LaIn3Ge2 in C2/m by ML-r2SCAN => Im ε_inter at ħω = 1 eV 53
InGa2AlO6 in C2/c, interstitial O by ML-r²SCAN, against HSE06's band edges => deepest defect transition level, from the nearer of the VBM and CBM 1.5 eV
Ag6ZnF12 in R-3 by ML-r2SCAN => Poisson's ratio ν 0.39
NaMnIn₂O₇ in C2, No. 5 by ML-r²SCAN+U shifted to the HSE06 gap => birefringence (λ = 589 nm) 0.5
BaBi2F8 in C2/m by ML-r²SCAN shifted to the HSE06 gap with spin–orbit coupling => 589 nm refractive index 1.8
CsKCdCl4 in Aem2 by ML-r²SCAN+rVV10 shifted to the HSE06 gap => 589 nm refractive index 1.7
CsCa2SbO in P4/mmm by ML-r²SCAN+rVV10 => cohesive energy 3.9 eV atom⁻¹
Er₂Pt₃Ga₂ in Imma, No. 74 by ML-r2SCAN => D(EF) with spin-orbit interaction 0.41 per eV per atom
Tb2Bi2Rh2SO in C2 by ML-r2SCAN => theoretical density 10 g/cm^3
ordered Mg₁.₅Zn₃.₅Ga₂ in C2/m, No. 12 by ML-r2SCAN => theoretical density 5.8 g/cm^3
ordered Sc₀.₂₅Al₀.₇₅Ti₃N₂ in Cm, No. 8 by ML-r2SCAN (remark: probably metallic, and in good metals electrons carry most of the heat) => minimum lattice thermal conductivity κ_min 2.1 W m⁻¹ K⁻¹